Estimated by a model fitted to DFT

- zinc-blende SiC, Al on Si's site next to Al on Si's site: surrogate HSE06 neutral-state association energy 0.17 eV
- h-BN (P63/mmc), Al in place of one B atom paired with S substituting for N: estimated HSE06 binding energy (positive if they attract) (Al_B(-1) + S_N(0) → Al_B–S_N(-1)) 2.72 eV
- rhombohedral LaAlO3 (R-3c), complex of Mn on the La site and substitutional Sr on the La sublattice: estimated HSE06 fixed-charge binding energy (q = -1) 0.16 eV
- 2H-MoS2 (P63/mmc), complex of a B_Mo substitution and a N atom occupying a S site: estimated HSE06 pair binding energy at total charge 0 0.38 eV
- zincite (ZnO), Na_Zn-Zr_Zn complex: ML-estimated HSE06 binding energy (positive if they attract) (between neutral defects) 3.59 eV
- quartz (SiO2) (P3221), single Ba atom replacing Si as a nearest neighbour of the Zr-on-Si substitution: estimated HSE06 binding energy (positive if they attract) (Fermi level at the conduction band's bottom) -0.05 eV
- rutile GeO2, Nb occupying one Ge site in the first coordination shell of As occupying one Ge site: ML-predicted HSE06 charge-conserving binding energy for As_Ge(+1) + Nb_Ge(+1) → As_Ge–Nb_Ge(+2) -0.23 eV
- wurtzite GaN, Na_i defect and S occupying one N site on neighbouring sites: surrogate HSE06 binding energy (positive if they attract) (Fermi level at the conduction band's bottom) -0.42 eV
- wurtzite AlN (P63mc), substitutional phosphorus on the nitrogen sublattice beside a calcium atom occupying an aluminum site: estimated HSE06 pair binding energy (Ca_Al(-1) + P_N(0) → Ca_Al–P_N(-1)) -0.34 eV
- HfZrO4 (Pc), interstitial Na and one Hf atom in place of a host Zr atom side by side, an ordered alloy: ML-estimated HSE06 fixed-charge binding energy (q = -2) 0.45 eV
- zinc-blende InP (F-43m), Ga_In-O_P pair: surrogate HSE06 reaction energy gain for Ga_In(0) + O_P(0) → Ga_In–O_P(0) 0.12 eV
- α-Al2O3, interstitial C directly beside the Mo-on-Al substitution: surrogate HSE06 binding energy (positive if they attract) (Mo_Al(+1) + C_i(+1) → Mo_Al–C_i(+2)) 0.31 eV
- Si-I, nearest-neighbor pair of a Co interstitial and Te in place of one Si atom: ML-estimated HSE06 binding energy of the complex formed via Te_Si(0) + Co_i(+1) → Te_Si–Co_i(+1) 0.45 eV
- germanium, one Cl atom in an interstitial position as a nearest neighbour of an interstitial F atom: surrogate HSE06 binding energy (positive if they attract) (between neutral defects) 1.44 eV
- hafnon, HfSiO4, W_Si-Y_Hf complex: ML-predicted HSE06 binding energy associated with W_Si(+1) + Y_Hf(-1) → W_Si–Y_Hf(0) 0.43 eV
- zinc-blende GaAs, Mg_Ga substitutional defect with Li substituting for Ga as its nearest neighbour: surrogate HSE06 complex binding energy with E_F at mid-gap -0.53 eV